Estimated by a model fitted to DFT

According to ML-estimated HSE06, a complex of Ag in place of one Si atom and substitutional Sn on the Si sublattice in silicon has a binding energy (positive if they attract) (Ag_Si(0) + Sn_Si(0) → Ag_Si–Sn_Si(0)) of 0.29 eV. According to ML-HSE06, C on In's site next to Sn on In's site in bixbyite In2O3 in Ia-3 has a stabilization energy of the pair in C_In(+2) + Sn_In(+1) → C_In–Sn_In(+3) of -0.26 eV.